Values estimated by a neural network (not simulated directly):

Calculations on a MoPt2Si3 contact on AlAs(110) with ML-r2SCAN yield an interfacial energy σ of 0.88 J m-2. With ML-r2SCAN, we obtain for a VCoSi contact on 6H-SiC(000-1) an interfacial energy σ of 2.68 J m-2. Calculations on Lu5Si3 on Si(001), with segregated Ag with ML-r2SCAN yield an interfacial energy σ of 0.85 J m-2. Calculations on a VNi2Ga contact on InP(110) with ML-r2SCAN yield an interfacial energy σ of 0.43 J m-2.